Approximate values from a learned model for known or invented materials.

Calculations on ScNiGa3Ge in I4mm with ML-r2SCAN yield a plasma frequency ωp of 4.2 eV.